Rough figures, taken from calculations and perturbed at random.

For the H–vacancy complex (H_i–V_Be) in bromellite (beryllium oxide), the approximate PBE0 pair binding energy (energy cost of separating the pair) for V_Be^0 + H_i^+1 → (V_Be–H_i)^+1 is 2.18 eV.
Within approximate r2SCAN (Ansatz, on a learned potential's structure, coarse mesh), the mean segregation energy ΔE_seg per point defect for a Σ13(320) grain boundary in Mo (second structure) with C atoms at interstitial sites 1 and 2 comes to -2.2 eV.
The approximate r2SCAN number for the (−3/−2) level relative to the valence band maximum of the vacancy–C complex (V_O–C_Si) in alpha-quartz silica (P3_221, trigonal) (remark: some electrons of C_Si–v_O(-3) may be the host's own; C_Si–v_O(-3) may not be converged) is about 6.36 eV.
For a system consisting of the Cl–Cl complex (Cl_Te–Cl_Te) in ZnTe (zinc telluride) (F-43m, cubic), the approximate HSE06 metastable (+1/+2) level relative to the valence band maximum is 2.0 eV.
The short answer is that the approximate HSE06 metastable (−1/0) level relative to the valence band maximum for In on Hf's site next to S on O's site in monoclinic HfO2 (P21/c) (remark: a level of In_Hf–S_O may be missing) is about 1.78 eV.
